Estimates for ideal, clean interfaces

We ran ML-r²SCAN+rVV10 on TaAs(001)/PtGe(001) and found that its work of separation is 3.5 J/m². When the HfC(110)/Rh(001) interface is calculated with ML-r²SCAN+rVV10 (remark: this method has passed no lab check, and failed one on pairs that react), the work of separation is 5.4 J/m². We ran ML-r²SCAN+rVV10 on CaAg(010)/NbAu2(11-20) and found that its work of separation is 2.3 J/m². When Fm-3m Ag(110) on Immm V3B4(110) is calculated with ML-r²SCAN+rVV10, the work of separation is 2.5 J/m².